| Crystal | Functional | Remark | Interface separation energy [J/m^2] |
|---|---|---|---|
| R-3m KLuS2(10-14) on I4/mmm BaO2(001) | ML-r2SCAN+rVV10 | this method failed a lab check | 0.58 |
| NaCl-type NdTe (100) deposited on 6H SiC (0001)B | ML-r2SCAN+rVV10 | this method failed a lab check | 2.48 |
| high-temperature BaGeO3 (001) deposited on orthorhombic MgGeN2 (010) | ML-r2SCAN+rVV10 | this method failed a lab check | 1.22 |
| I4/mcm Ta2Ni(101) on Fd-3m ZnGa2O4(110) | ML-r2SCAN+rVV10 | this method failed a lab check | 3.32 |
| Pm-3n Nb3Sn(111) on Fd-3m LiGa(100) | ML-r2SCAN+rVV10 | this method failed a lab check | 2.81 |
| cubic YH2 (111) deposited on kesterite-type Cu2ZnSnS4 (001) | ML-r2SCAN+rVV10 | this method failed a lab check | 1.99 |
| cubic SiGe (110) deposited on rhombohedral Al2O3 (01-12), lattice match 2 | ML-r2SCAN+rVV10 | this method failed a lab check | 1.05 |
| cubic ScPt3 (100) deposited on orthorhombic SrGa2Te4 (010) | ML-r2SCAN+rVV10 | this method failed a lab check | 1.47 |
| β-ZrMo2O8 (001) deposited on B3 BeTe (100), lattice match 2 | ML-r2SCAN+rVV10 | this method failed a lab check | 1.18 |
| P21/c Bi2O3(11-1) on Fm-3m PbS(111) | ML-r2SCAN+rVV10 | this method failed a lab check | 0.43 |
| B2 ThTe (110) deposited on cubic La2Hf2O7 (110) | ML-r2SCAN+rVV10 | this method failed a lab check | 1.11 |
| tetragonal AlInP2 (100) [zincblende (110)] deposited on orthorhombic V3B4 (001) | ML-r2SCAN+rVV10 | this method failed a lab check | 3.07 |